Machine-learning estimates, not calculations

estimated hybrid DFT (HSE06) run on m-zirconia, Si–W complex (SiZr–WZr) finished: complex binding energy (positive means attraction) for (Si_Zr-W_Zr)^{•••} formed from Si_Zr^{•} + W_Zr^{••} = 0.26 eV
surrogate hybrid DFT (HSE06) run on aluminum nitride, Y–Zn complex (YAl–ZnAl) finished: complex binding energy (positive means attraction) for n-type limit, E_F = E_c = 0.05 eV
estimated hybrid DFT (HSE06) run on gallium nitride, Ba–Be complex (Ba_Ga–Be_i) finished: complex binding energy (positive means attraction) for p-type limit, E_F = E_v = 0.22 eV
estimated hybrid DFT (HSE06) run on 2H-MoS2 (P63/mmc), Sn on Mo's site next to Sn on Mo's site finished: complex binding energy (positive means attraction) for (Sn_Mo-Sn_Mo)′ formed from Sn_Mo′ + Sn_Mo^{×} = 0.2 eV